Surrogate-model predictions

compound & theory & remark & separation work [J/m^2] \\
\hline
hexagonal Dy (10-11) on top of cubic KCl (100) & estimated r²SCAN+rVV10 & this method failed a lab check: work of separation & 0.35 \\
tetragonal FePd (001) on top of defect chalcopyrite ZnIn2Se4 (100) & estimated r²SCAN+rVV10 & this method failed a lab check: work of separation & 1.7 \\
I4/mmm WSi2(001) on Fm-3m HfO2(110) & estimated r²SCAN+rVV10 & this method failed a lab check: work of separation & 1.77 \\
orthorhombic YSi (001) on top of cubic GeTe (111) & estimated r²SCAN+rVV10 & this method failed a lab check: work of separation & 1.5 \\
Fm-3m SrF2(111) on R-3c NdAlO3(10-11) & estimated r²SCAN+rVV10 & - & 0.85 \\
β-PbF2 (111) on top of trigonal BaMg2Sb2 (0001) & estimated r²SCAN+rVV10 & - & 0.9 \\
TiSi2 (010) (Fddd) on top of orthorhombic BaZnF4 (010) & estimated r²SCAN+rVV10 & this method failed a lab check: work of separation & 0.7 \\
Pm-3m PdCu3(100) on P21/m V2O5(001) & estimated r²SCAN+rVV10 & this method failed a lab check: work of separation & 1.32 \\